ML-r²SCAN predicts that lead magnesium titanium oxide (PbMgTi2O6) (C2/c) has an electron DOS effective mass of 6.2 m_e.
ML-r2SCAN+rVV10 gives TlGeSe3 (P-1) an electron DOS effective mass of 0.91 m_e.
ML-r²SCAN gives Au1 I1 O2 Sr2 (R-3m) an electron DOS effective mass of 1.97 m_e.
ML-r2SCAN+rVV10 gives Bi2 Ge1 Sc2 Sn2 Sr1 Te10 (R3m) an electron DOS effective mass of 1.54 m_e.